Throughout this document, values are a machine-learned model's estimates of what the named functional would produce, not calculations or measurements. Some random noise has been added.

Surrogate r2SCAN | an interface between Hf5Si3 (Mn5Si3 type) and Ge(110) containing interstitial Al (remark: an idealized interface) | bulk-to-interface transfer energy (dopant energy at the best interface site minus that in the semiconductor) | -3.1 eV
For As substituting for Ge at the buried interface of Hf3Ge2-covered Ge(110) (remark: an idealized interface), the solute segregation energy (energy with the dopant at its preferred interface site less that with it in the semiconductor) at the surrogate r2SCAN level of theory is about -1.5 eV.
The neutral complex binding energy obtained with surrogate HSE06 for substitutional Au on the Mo site directly beside one H atom in an interstitial position in MoS2 (P63/mmc) is 1.7 eV.
With exchange and correlation described by surrogate r2SCAN, the separation energy per unit area (after relaxation, impurity kept on the side that minimizes the energy) for Cu(001) bonded to Mo2N(001) (anti-anatase structure) with B at a coverage of 1 ML in between (remark: not checked against measurements) is 3.1 J/m2.
The surrogate HSE06 result for the defect binding energy (pair and separate parts all uncharged, positive means bound) of a pair of adjacent defects in Ge comprising interstitial W and Fe at a site normally held by Ge is about 2.5 eV.
Our surrogate HSE06 estimate of the binding energy (neutral pair relative to its separate neutral parts, positive if bound) for Cl on the Te sublattice adjacent to interstitial B in zinc-blende CdTe is 1.27 eV.
The surrogate HSE06 value of the binding energy (separated minus paired, all defects neutral) for SiC (P63mc) with the B_Si substitutional defect sitting right next to a single Te atom replacing C is about 5.0 eV.
The surrogate r2SCAN+rVV10 result for the work of separation after relaxation of the Ag(001)/Ta-ended 211 MAX-type Ta2AlC(0001) stack with B at a dose of 1.0e15 cm^-2 between the layers (remark: this method has passed no lab check, and failed one on pairs that react) is 2.7 J/m².
We consider the Co_i defect attached to a monovacancy with one N substituted in its first shell in silicon, for which the surrogate HSE06 capture energy (drop in energy on adding one neutral interstitial to the neutral cluster) is 3.4 eV.
Within the surrogate HSE06 approximation, the incremental binding energy (separate cluster and interstitial minus the combined complex, all neutral) for a complex of one vacancy and three Si on adjoining lattice sites in Ge with F at an interstitial site attached takes the value 2.0 eV.
Within the surrogate HSE06 approximation, the defect-defect binding energy for substitutional F on the Si site paired with one Zn atom in place of a host Ge atom at nearest-neighbour distance in SiGe (remark: all defects neutral) takes the value 2.0 eV.
The predicted defect-pair binding energy (all species neutral, positive for attraction) for substitutional Zn paired with the Bi-on-Si substitution at nearest-neighbour distance in Si (Fd-3m), using surrogate HSE06, is about 1.72 eV.
At the surrogate HSE06 level, the defect-pair binding energy (all species neutral, positive for attraction) for the nearest-neighbour pair of a single Co atom replacing W and P at a site normally held by Se in bulk 2H-WSe2 is 0.59 eV.
For the WGe2/Si(001) interface with Ga on the Si sublattice (remark: an idealized interface), the surrogate r2SCAN interface segregation energy (referenced to the dopant inside the semiconductor, negative if the best interface site attracts it) is -0.97 eV.
For the Pt(111)/rock salt-type VN(001) interface with 1.3e15 atoms/cm² of Zr (remark: not checked against measurements), surrogate r2SCAN gives the film-substrate work of separation (including relaxation, with the impurity remaining on the surface where it is more stable) as 2.1 J/m2.
